{"formula": "Pt5Mg2", "sg": "No. 15", "xc": "ML-DFT-r2SCAN", "predicted band gap [eV]": 0.00}
{"formula": "glassy Ga0.09As0.11Se0.62S0.18", "xc": "an ML model of a learned potential", "mass density ρ_m [g/cm^3]": 3.90}
{"formula": "Co2TcSi3", "sg": "No. 19", "xc": "ML-DFT-r2SCAN", "predicted band gap [eV]": 0.00}
{"formula": "Nb2AsP3O15", "sg": "No. 166", "xc": "ML-DFT-r2SCAN", "bulk modulus [GPa]": 94}
{"formula": "Sc4MgC5", "sg": "No. 87", "xc": "ML-DFT-r2SCAN", "bulk resistivity at room temperature [μΩ·cm]": 26.7}
{"formula": "copper indium disulfide", "sg": "No. 115", "case": "S interstitial, Δμ at the growth limit of lowest defect ΔH_f", "xc": "ML-r²SCAN with HSE06 band edges", "remark": "further charges may be stable", "defect formation enthalpy with the Fermi energy at midgap [eV]": 1.87}
{"formula": "Mn3O2(BO3)", "sg": "Pbam", "xc": "ML-r²SCAN+U", "effective mass (holes) [mₑ]": 3.5}
{"formula": "V9ZrNa7Ge14O49", "sg": "No. 15", "case": "at 300 kelvin", "xc": "ML-DFT-r2SCAN", "phonon thermal conductivity of the isotopically pure crystal [W/m·K]": 2.61}
{"formula": "ScV5(PO4)6", "sg": "P1", "xc": "ML-DFT-HSE06", "predicted band gap [eV]": 1.38}
{"formula": "AlGa16Os6Sc6", "sg": "No. 225", "xc": "ML-DFT-r2SCAN", "predicted band gap [eV]": 0.00}
{"formula": "I4/mcm Ta2Ni(211) on Pm-3m SrZrO3(100)", "xc": "ML-r²SCAN+rVV10 with HSE06 band edges", "remark": "this method failed a lab check", "Schottky barrier Φ_n [eV]": 1.20}
{"formula": "osmium contact on AlGaN2(0001)", "xc": "ML-DFT-r2SCAN", "γ_int [J m⁻²]": 2.80}